Approximate values: calculated results with some random noise added.

Evaluating the binding energy (positive if they attract) (between neutral defects) for a silicon substitutional on aluminum paired with a lithium substitutional on aluminum in AlN (aluminum nitride) with approximate HSE06 gives about 5.04 eV.
Going by approximate HSE06, the transition level above valence band (+1/0) for a vacancy on the indium sublattice paired with a sulfur substitutional on phosphorus in InP (indium phosphide) (remark: S_P–v_In(+1) can rearrange into a lower defect; S_P–v_In can rearrange into a lower defect) should be 0.0 eV.
Using approximate r2SCAN, we find that the segregation energy (from the interior of Ge) for Pb incorporated on Ge or Si sites at the boundary between the Ge layer and the underlying Si(111) (1.95 x 10^14 cm^-2) is -0.11 eV.
The predicted transition level above valence band (+1/0) for interstitial oxygen paired with a titanium substitutional on silicon in 4H-silicon carbide, using approximate r2SCAN, is -0.8 eV.
When migration of the indium interstitial in polar orthorhombic hafnium oxide (triply positive) (remark: r2SCAN's barrier changed by +0.53 eV from the smaller supercell to the larger, so it may not be converged in the cell's size) is treated with approximate r2SCAN, the upper bound on the migration barrier (in all three dimensions) is 2.8 eV.
At the approximate HSE06 level, the binding energy (positive if they attract) (Mg_B(-1) + v_N(-1) → Mg_B–v_N(-2)) for a vacancy on the nitrogen sublattice paired with a magnesium substitutional on boron in BN (boron nitride) (#216) (remark: v_N can rearrange into a lower defect) is about 2.0 eV.
With the approximate PBE0 functional, the transition level above valence band (+4/+3) for La on Hf's site next to N on O's site in monoclinic HfO2 (P21/c) (remark: La_Hf–N_O(+4) may not be converged; the host may rearrange around La_Hf–N_O(+3); the host may rearrange around La_Hf–N_O(+4)) works out to about 0.22 eV.
Within approximate r2SCAN, the migration barrier (in all three dimensions) for cadmium-vacancy-assisted migration of cadmium-site silicon in CdTe (cadmium telluride) (net charge 0) comes to about 1.9 eV.
If approximate r2SCAN is used for B substituting for Al or Ga at the Al0.25Ga0.75N/GaN(0001) interface (2.85 x 10^14 cm^-2), the resulting segregation energy (from the interior of Al0.25Ga0.75N) is 0.0 eV.
The approximate r2SCAN (VASP, relaxed) functional places the shift of the electron barrier for an amorphous Ti0.50(Si,Ge)0.50 contact on Si0.5Ge0.5 (sample 10) with the Ge atom at site 4 of layer 2 (coordinated to 2 Ti, 2 Ge and 1 Si) replaced by As at -0.18 eV.
In this work, the binding energy (positive if they attract) (B_Si(-1) + N_C(+1) → B_Si–N_C(0)) for B on Si's site next to N on C's site in 4H-SiC (P63mc) at the approximate r2SCAN level is about 0.61 eV.
